Surrogate-model predictions

At the ML-estimated HSE06 level, Hf on In's site next to Na on In's site in bixbyite In2O3 in Ia-3 shows a binding energy in the neutral charge state of 2.49 eV.
According to ML-estimated HSE06, diffusing As interstitials in the +3 charge state in diamond has an activation energy for migration of 4.01 eV.
At the surrogate HSE06 level, a nearest-neighbor pair of a chromium atom at an interstitial site and substitutional silicon on the oxygen sublattice in anatase TiO2 shows a pair binding energy (Si_O(+4) + Cr_i(+2) → Si_O–Cr_i(+6)) of -0.24 eV.
At the ML-estimated r2SCAN level, the -2 state of vacancy-assisted Ti on Mg sites (with V_Mg) in rock-salt MgO shows a long-range migration barrier of 2.48 eV.
According to surrogate HSE06, a nearest-neighbor pair of sulfur in place of one silicon atom and substitutional chlorine on the carbon sublattice in 4H-SiC has a binding energy (positive if they attract) (Cl_C(+1) + S_Si(0) → Cl_C–S_Si(+1)) of 2.34 eV.
At the estimated HSE06 level, the 1NN complex of the O interstitial with a single Sn atom replacing Zr in monoclinic ZrO2 shows a binding energy for Sn_Zr(0) + O_i(-2) → Sn_Zr–O_i(-2) of 0.08 eV.
According to ML-HSE06, Hf on Ga's site next to interstitial Cl in wurtzite GaN in P63mc (remark: shallow levels aren't counted) has a ε(+2/+1) referenced to the valence band edge of 1.8 eV.
According to ML-estimated HSE06, one Ta atom in place of a host Al atom immediately neighbouring B on the La sublattice in rhombohedral LaAlO3 (remark: shallow levels aren't counted) has a thermodynamic -1/-2 level above the valence band of 4.6 eV.
According to ML-estimated r2SCAN, Sb atom at an interstitial site with charge +3 in Si in Fd-3m (diamond-cubic) has a diffusion barrier of 1.52 eV.
At the surrogate HSE06 level, a nearest-neighbor pair of phosphorus at a silicon site and iodine substituting for nitrogen in β-Si3N4 shows an energy released by the reaction I_N(0) + P_Si(+1) → I_N–P_Si(+1) of 2.21 eV.
At the surrogate r2SCAN level, S on interstitial sites carrying total charge +2 in Y3Al5O12 in Ia-3d (garnet) shows a migration barrier of 1.21 eV.
According to ML-predicted HSE06, interstitial N and the F interstitial on neighbouring sites in theta-Al2O3 in C2/m (remark: shallow levels aren't counted) has a thermodynamic +1/0 level above the valence band of 1.51 eV.